Estimates from a network trained on simulations (not first-principles results).

According to an ML model of a dielectric-dependent hybrid with spin–orbit coupling, the β-AlGa0.75In0.25O3/β-Al0.5In0.25Ga1.25O3 interface, coherently strained to (010)-oriented β-Al0.75In0.5Ga0.75O3 (remark: this method failed a lab check) has an electron barrier from the first layer into the second of -0.4 eV.

According to an ML model of a learned potential, amorphous Si52Ta27Y21 oxynitride with 22% N has a density of 4.7 g/cm³.

According to ML-r²SCAN+rVV10, the (010) face of C16H16N4O [P-1, triclinic] has a surface energy of 0.1 J/m².

At the ML-DFT-r2SCAN level, PdGe on β-Ga2O3(001) shows an interface energy of 1.5 J/m².

At the ML-DFT-r2SCAN level, Hf2Co3Al [R-3m, rhombohedral] shows an estimated band gap of 0.0 eV.

According to ML-r²SCAN with HSE06 band edges, a HfGa2 contact on Si (110) (remark: this method failed a lab check) has an electron barrier of 0.4 eV.

At the ML-r²SCAN+rVV10 level, Rb2MgU2S6 [R-3, rhombohedral] shows a formation energy of -1.7 eV per atom.

According to ML-r²SCAN+rVV10, the (0001) surface of Sn3As2S6 [R-3m] (from the bulk band edges) has an ionization energy of 5.0 eV.